monoclinic Ca2RhGe2 (#12), neutral missing calcium atom, in the calcium-rich limit; ML-r2SCAN meta-GGA; formation enthalpy: 2.78 eV
monoclinic Ca2IrSbO6 (#14), neutral missing oxygen atom, in the oxygen-rich limit; ML-r2SCAN meta-GGA; formation enthalpy: 3.72 eV
cubic Nb4Ni2C (#227), neutral missing nickel atom, in the nickel-rich limit; ML-r2SCAN meta-GGA; formation enthalpy: 2.29 eV
V3Mg (Pm-3n), neutral V vacancy, V-rich; ML-r2SCAN meta-GGA; formation enthalpy: 2.01 eV
orthorhombic strontium dialuminate (#65), neutral missing oxygen atom, in the oxygen-rich limit; ML-r²SCAN+U; formation enthalpy: 6.44 eV
tetragonal Ti4FeSi (#124), neutral missing titanium atom, in the titanium-rich limit; ML-r2SCAN meta-GGA; formation enthalpy: 2.61 eV
Ce5Zn3 (C2/m), neutral Zn vacancy, Zn-rich; ML-r2SCAN meta-GGA; formation enthalpy: 1.17 eV
hexagonal tungsten diselenide (#194), neutral missing selenium atom, in the selenium-rich limit; ML-r2SCAN meta-GGA; formation enthalpy: 3.18 eV
Co3LuN (Pm-3m), neutral N vacancy, N-rich; ML-r²SCAN+rVV10; formation enthalpy: 2.16 eV
orthorhombic MgGa (#63), neutral missing gallium atom, in the gallium-rich limit; ML-r2SCAN meta-GGA; formation enthalpy: 0.91 eV
orthorhombic K2BiH (#63), neutral missing potassium atom, in the potassium-rich limit; ML-r2SCAN meta-GGA; formation enthalpy: 1.78 eV
KCeTe4 (P4/nbm), neutral Te vacancy, Te-rich; ML-r2SCAN meta-GGA; formation enthalpy: 1.08 eV
Ba8MgMn4CuS4O12 (P-62m), neutral Mg vacancy, Mg-rich; ML-r2SCAN meta-GGA; formation enthalpy: 4.48 eV
tetragonal Sc2MnB2 (#127), neutral missing boron atom, in the boron-rich limit; ML-r2SCAN meta-GGA; formation enthalpy: 2.03 eV
trigonal pentatantalum trisilicide (#143), neutral missing silicon atom, in the silicon-rich limit; ML-r2SCAN meta-GGA; formation enthalpy: 3.00 eV
rhombohedral Zr3O2 (#167), neutral missing oxygen atom, in the oxygen-rich limit; ML-r2SCAN meta-GGA; formation enthalpy: 5.72 eV
Mg15Zn (P-6m2), neutral Zn vacancy, Zn-rich; ML-r2SCAN meta-GGA; formation enthalpy: 0.63 eV
monoclinic Pb4PtLi3O14 (#12), neutral missing oxygen atom, in the oxygen-rich limit; ML-r2SCAN meta-GGA; formation enthalpy: -0.21 eV
triclinic SrCu(CO3)2 (#2), neutral missing oxygen atom, in the oxygen-rich limit; ML-r²SCAN+rVV10; formation enthalpy: 3.90 eV
monoclinic iron chromium sulfide (#12), neutral missing chromium atom, in the chromium-rich limit; ML-r2SCAN meta-GGA; formation enthalpy: 3.18 eV
rhombohedral lead hafnate (#167), neutral missing oxygen atom, in the oxygen-rich limit; ML-r2SCAN meta-GGA; formation enthalpy: 5.57 eV
orthorhombic Ba2Ag5Fe5 (#38), neutral missing iron atom, in the iron-rich limit; ML-r²SCAN+rVV10; formation enthalpy: 0.57 eV
Ba3Ta2O8 (C2), neutral Ba vacancy, Ba-rich; ML-r²SCAN+U; formation enthalpy: 9.27 eV
orthorhombic antimony(III) oxide (#45), neutral missing oxygen atom, in the oxygen-rich limit; ML-r²SCAN+U; formation enthalpy: 3.39 eV